Predictions of a model fitted to DFT for materials that may not exist (not calculations)

Within ML-r2SCAN+rVV10 with HSE06 band edges, tetragonal Zr3GeO8(101) deposited on cubic BaSnO3(110), fit 4 is found to have an Ev(Zr3GeO8) - Ev(BaSnO3) of -0.04 eV.